Ca6Sb2AsN [P21/c] by ML-HSE06 => estimated direct band gap 1.59 eV
Mg₄InSn₅ [P4/mmm] by ML-r2SCAN => single-crystal elastic constant C44 7.5 GPa
Sc₇W₃O₂₀ [Cmmm] by ML-r²SCAN+U => rms band velocity at the Fermi level 1.29 ×10⁵ m/s
EuCl₃·6H₂O [P2/c] by ML-r²SCAN+rVV10 => D_calc 2.45 g/cm³
HfNiSn [F4̄3m], In_Sn, growth conditions giving the lowest defect formation energy by ML-r²SCAN with HSE06 band edges (remark: further charges may be stable) => defect formation energy of the 0 charge state for EF at the valence band edge 0.47 eV
C16H12Br2Te2S [P-1] by ML-r²SCAN + SOC => VB spin splitting 0.00 meV
Ra₂CaAg₃O₆ [P4/mmm] by ML-r2SCAN => R at λ = 633 nm 14.0 %
Sc₂IrO₆ [P4₂/mnm] by ML-r2SCAN => arithmetic mean of the phonon frequencies 374 1/cm